# ML estimates for known or invented materials

When Sr6MnIn(BO3)6 (P-1) (at 300 K) is calculated with ML-r²SCAN+U, the isotopically pure κph is 2.44 W/m-K.

When SbGaS₃(152) (Cmcm, no. 63) is calculated with ML-DFT (r2SCAN), the surface formation energy is 0.15 J/m2.

When a PtZr/amorphous HfO₂ stack is calculated with ML-DFT (r2SCAN) (remark: a learned potential made the glass), the unrelaxed work of separation is 3.24 J/m2.

When Ir₃Ag₂Mg (P6/mmm, no. 191) is calculated with ML-DFT (r2SCAN), the electrical resistivity at 300 K is 24.7 uOhm cm.

When TlTi₂LaP₂O₁₂ (Cc, no. 9) is calculated with ML-hybrid DFT (HSE06), the high-frequency dielectric constant ε∞ is 3.95.

We ran ML-HSE06 + SOC on an InₓGa₁₋ₓAs (x = 0.25)/HgₓMg₁₋ₓS (x = 0.375) heterostructure on GaAs(001) (remark: this method failed a lab check) and found that its conduction-band offset (Hg₀.₃₇₅Mg₀.₆₂₅S minus In₀.₂₅Ga₀.₇₅As) is -0.17 eV.

We ran ML-HSE06 + SOC on a MgS₁₋ₓSeₓ (x = 0.75)/In₀.₄₃₇₅Ga₀.₅₆₂₅As₀.₇₅Sb₀.₂₅ heterostructure on GaAs(110) (remark: this method failed a lab check) and found that its valence-band offset (MgS₀.₂₅Se₀.₇₅ minus In₀.₄₃₇₅Ga₀.₅₆₂₅As₀.₇₅Sb₀.₂₅) is -2.40 eV.

We ran an ML model of a learned potential on amorphous Ge24As9Ga14Te53 and found that its ρ is 5.22 g/cc.

We ran ML-r²SCAN+rVV10 on Sr₃BiN(110) with a Pt₂Si(100) overlayer (remark: this method failed a lab check) and found that its interfacial work of separation is 1.33 J/m2.

We ran ML-DFT (r2SCAN) on VAu2 on InGaAs2(001) and found that its interface energy E_int is 0.70 J/m2.

We ran ML-r²SCAN+rVV10 with HSE06 band edges on Zn₃P₂(001) with a Nb₃B₄(001) overlayer (remark: this method failed a lab check) and found that its n-type Schottky barrier height is 0.82 eV.

When O-doped Ni at 900 K is calculated with ML-DFT (r2SCAN), the GB segregation free energy is -1.26 eV.